compound & space group & theory & conduction-band effective mass [mₑ] \\
\hline
SrSiTeO6 & P-31c & ML-r2SCAN meta-GGA & 0.59 \\
Cs2BaLu2GeCl12 & P1 & ML-r2SCAN+rVV10 & 3.0 \\
BaNb4O11 & P6322 & ML-r2SCAN meta-GGA & 2.8 \\
Cs7P8H3Br28O10 & C2 & ML-r2SCAN+rVV10 & 1.32 \\
Li2SrTe2O7 & I4/mmm & ML-r2SCAN meta-GGA & 0.60 \\
B2Te3 & R3 & ML-r2SCAN+rVV10 & 0.69 \\
K4Ba2Np2CoSe9 & P2/m & ML-r2SCAN+rVV10 & 9.9 \\
S12H22Br2 & P222 & ML-r2SCAN+rVV10 & 1.10 \\
lanthanum sesquioxide & C2/m & ML-r2SCAN meta-GGA & 1.35 \\
BaFe2GeSe6 & P4/mbm & ML-r2SCAN+rVV10 & 2.9 \\
Rb4GaIrSeS6 & Pna21 & ML-r2SCAN+rVV10 & 4.9 \\
K4PaV2CrO16 & I-4m2 & ML-r2SCAN meta-GGA & 17.7 \\
Na3Y2ScSe6O24 & P-6c2 & ML-r2SCAN meta-GGA & 0.72 \\
RbNaSi2Te2N2 & P-1 & ML-r2SCAN meta-GGA & 0.53 \\
La6MgBe2Cr3O18 & P21 & ML-r2SCAN+U & 16.8 \\
Na2BaCo4Hf4O16 & Iba2 & ML-r2SCAN meta-GGA & 3.5 \\
TeAsP3O13 & Imm2 & ML-r2SCAN+rVV10 & 1.20 \\
La2TbH6Cl3 & C2 & ML-r2SCAN+rVV10 & 2.09 \\
C9H9Br2CuN2 & C2/m & ML-r2SCAN+rVV10 & 5.0 \\
HfTaN3 & Pcca & ML-r2SCAN meta-GGA & 0.56 \\
Rb2BaPa2O7 & I4/mmm & ML-r2SCAN meta-GGA & 20.6 \\
Ca3ScAlSb4 & R3c & ML-r2SCAN+rVV10 & 0.58 \\
CoLaIO6 & P-31c & ML-r2SCAN meta-GGA & 1.03 \\
BeS2O5 & P-1 & ML-r2SCAN+rVV10 & 3.3 \\
Co3FeF12 & P-1 & ML-r2SCAN+U & 25.5 \\
Pb3Mg3(TeO6)(PO4)2 & P321 & ML-r2SCAN meta-GGA & 0.60 \\
Na6CdO4 & P42/nmc & ML-r2SCAN meta-GGA & 0.38 \\
C12H14Cl2N2Zn & C2/c & ML-r2SCAN+rVV10 & 6.0 \\
C17H15BrO2S & P-1 & ML-r2SCAN+rVV10 & 6.7 \\
Ba2SrBi6V6O27 & Immm & ML-r2SCAN meta-GGA & 2.66 \\
MnH10As4O16 & P-1 & ML-r2SCAN+U & 0.51 \\
Sn2SiSe4 & Pnma & ML-r2SCAN meta-GGA & 0.53 \\